Estimated by a model fitted to DFT

Task: estimate the ML-estimated r2SCAN+rVV10 result for a cubic HfN(100)/cubic BaNbO3(110) junction.
Answer: work of separation 1.62 J/m²

Q: What does ML-estimated r2SCAN+rVV10 give for an α-Al(111)/orthorhombic RuGa2(111) junction (remark: this method failed a lab check: work of separation)?
A: The work of separation is 2.15 J/m².

Q: What does ML-estimated r2SCAN+rVV10 give for a cubic YMg(100)/orthorhombic Gd3NbO7(010) junction (remark: this method failed a lab check: work of separation)?
A: The work of separation is 1.54 J/m².

Q: What does ML-estimated r2SCAN+rVV10 give for a cubic SrPd2(110)/tetragonal CuGaSe2(110) junction (remark: this method failed a lab check: work of separation)?
A: The work of separation is 1.69 J/m².

Q: What does ML-estimated r2SCAN+rVV10 give for an ε-Ni3N(11-21)/cubic NaCl(100) junction (remark: this method failed a lab check: work of separation)?
A: The work of separation is 0.51 J/m².

Q: What does ML-estimated r2SCAN+rVV10 give for an orthorhombic ZrTe5(010)/anti-ThCr2Si2-type Gd2BiO2(101) junction?
A: The work of separation is 1.05 J/m².

Task: estimate the ML-estimated r2SCAN+rVV10 result for an orthorhombic CaZrO3(010)/half-Heusler LiAlGe(110) junction.
Answer: work of separation 1.13 J/m²

Task: estimate the ML-estimated r2SCAN+rVV10 result for scheelite-type CaMoO4(001) covered by Na(110) (remark: this method failed a lab check: a work of adhesion's change between two substrates).
Answer: work of separation 0.6 J/m²

Q: What does ML-estimated r2SCAN+rVV10 give for an α-Ti3SiC2(10-12)/tetragonal CdZnTe2(112) [zincblende (110)] junction (remark: this method failed a lab check: work of separation)?
A: The work of separation is 1.13 J/m².

Task: estimate the ML-estimated r2SCAN+rVV10 result for Fddd TiGe2(010) on R-3 MgTiO3(0001) (remark: this method failed a lab check: work of separation).
Answer: work of separation 0.82 J/m²

Q: What does ML-estimated r2SCAN+rVV10 give for a cubic HfRu(100)/cubic C(110) junction (remark: this method failed a lab check: work of separation)?
A: The work of separation is 5.43 J/m².

Q: What does ML-estimated r2SCAN+rVV10 give for a hexagonal Pt2Si3(10-10)/rhombohedral CaUO4(01-12) junction (remark: this method failed a lab check: work of separation)?
A: The work of separation is 2.05 J/m².

Task: estimate the ML-estimated r2SCAN+rVV10 result for TiAl(101) on N-ended MoN(11−20) (δ-MoN structure) (remark: this method has passed no lab check, and failed one on pairs that react).
Answer: work of separation 3.54 J/m²

Q: What does ML-estimated r2SCAN+rVV10 give for Pm-3m HoTl(111) on P42/mnm TiO2(100) (remark: this method failed a lab check: work of separation)?
A: The work of separation is 2.23 J/m².

Task: estimate the ML-estimated r2SCAN+rVV10 result for P-62m Pt2Ge(10-10) on I4/mcm Mo5Si3(110).
Answer: work of separation 4.06 J/m²

Q: What does ML-estimated r2SCAN+rVV10 give for Fd-3m LaRu2(110) on Cc Ga2Se3(010) (remark: this method failed a lab check: work of separation)?
A: The work of separation is 2.25 J/m².

Task: estimate the ML-estimated r2SCAN+rVV10 result for an α-W(110)/rhombohedral PtTe(0001) junction.
Answer: work of separation 2.13 J/m²

Q: What does ML-estimated r2SCAN+rVV10 give for a cubic Cu3NbSe4(100)/cubic LiBr(110) junction?
A: The work of separation is 0.5 J/m².

Task: estimate the ML-estimated r2SCAN+rVV10 result for a L12 ThRh3(110)/cubic AlAs(100) junction (remark: this method failed a lab check: work of separation).
Answer: work of separation 3.46 J/m²

Task: estimate the ML-estimated r2SCAN+rVV10 result for a cubic ZrRh3(111)/cubic SrCl2(111) junction (remark: this method failed a lab check: work of separation).
Answer: work of separation 0.77 J/m²

Task: estimate the ML-estimated r2SCAN+rVV10 result for Fm-3m Au(111) on I-42m NiSi3P4(102) (remark: this method failed a lab check: work of separation).
Answer: work of separation 1.78 J/m²

Task: estimate the ML-estimated r2SCAN+rVV10 result for MnP-type PdSi(011) covered by Ti(0001) (remark: this method has passed no lab check, and failed one on pairs that react).
Answer: work of separation 3.96 J/m²

Q: What does ML-estimated r2SCAN+rVV10 give for a rhombohedral Bi2Se3(0001)/corundum-type Cr2O3(0001) junction?
A: The work of separation is 0.41 J/m².

Task: estimate the ML-estimated r2SCAN+rVV10 result for a cubic KCl(100)/tetragonal FeF2(101) junction.
Answer: work of separation 0.53 J/m²

Task: estimate the ML-estimated r2SCAN+rVV10 result for a cubic Fe3O4(110)/perovskite Ti3AlN(110) junction.
Answer: work of separation 4.46 J/m²

Q: What does ML-estimated r2SCAN+rVV10 give for an antifluorite Ir2P(110)/hexagonal MoN(10-11) junction?
A: The work of separation is 3.32 J/m².

Q: What does ML-estimated r2SCAN+rVV10 give for Mg(0001) on B-ended HfB2(0001) (aluminium diboride structure) (remark: this method has passed no lab check, and failed one on pairs that react)?
A: The work of separation is 3.73 J/m².

Q: What does ML-estimated r2SCAN+rVV10 give for a monoclinic Ni3Sn4(100)/cubic SrHg(100) junction?
A: The work of separation is 2.06 J/m².

Task: estimate the ML-estimated r2SCAN+rVV10 result for a cubic ScAl3(100)/tetragonal InGaAs2(100) [zincblende (110)] junction (remark: this method failed a lab check: work of separation).
Answer: work of separation 1.36 J/m²

Q: What does ML-estimated r2SCAN+rVV10 give for a bct In(101)/orthorhombic CoGe2(111) junction?
A: The work of separation is 1.51 J/m².

Task: estimate the ML-estimated r2SCAN+rVV10 result for rock salt-type LiCl(110) covered by K(110) (remark: this method failed a lab check: a work of adhesion's change between two substrates).
Answer: work of separation 0.33 J/m²

Task: estimate the ML-estimated r2SCAN+rVV10 result for Fd-3m ZrMo2(111) on Pm-3m PbTiO3(100) (remark: this method failed a lab check: work of separation).
Answer: work of separation 2.89 J/m²